Estimates, from a fitted model

For each compound: ML-estimated heat conductivity [W/(m K)]; ML-estimated volume per atom [Å³/atom]; ML-estimated heat of formation [eV/atom]; ML-estimated Debye temperature θ_D [K]
Te2H2I4O3 | 1.00, 25, -0.58, 140
tetragonal ZnSnP1.77As0.23 (I-42d) | 4.13, 23, -0.30, 350
CsF5Pb2 | 0.61, 19.8, -2.5, 170
Ti1.007S1.94Te0.06 | 3.80, 19.5, -1.4, 320
P-43m Cu3TaS3.78Se0.22 | 3.17, 20, -0.71, 260
CsTc6SnCl18 | 0.88, 27, -1.0, 150
GePt2S6 | 18.8, 19.3, -0.43, 260
LaMn4N2 | 5.2, 13.3, -0.67, 410
P-3m1 YbBa2Sb2 | 1.00, 39, -1.2, 160
CeCoO8V2 | 2.25, 12.9, -2.6, 390
NiPI3 | 1.53, 31, -0.26, 130
In2La6S15Sm6Te6 | 0.83, 26, -2.0, 240
K4C3SO11 | 1.15, 14.6, -1.9, 310
Br2KTl | 0.59, 35, -1.4, 130
Tl4SnO4 | 1.08, 21, -1.0, 140
hexagonal Hg0.7Mg0.3Se (P63mc) | 0.78, 28, -0.59, 160
Sr0.9Sn0.1S | 2.11, 27, -2.2, 310
VPS | 6.2, 14.5, -0.9, 570
Cd0.92Cu0.08S | 3.63, 24, -0.71, 220
YbSr2Sb2 | 1.37, 34, -1.2, 200
Cr0.08V0.92CoSi | 7.9, 12.2, -0.53, 580
Co2Er2O21Ti6Yb2 | 2.22, 10.9, -3.3, 530
H7Na2PdRb3 | 1.50, 18.8, -0.29, 240
B2Ge2O7 | 8.3, 11.0, -2.3, 550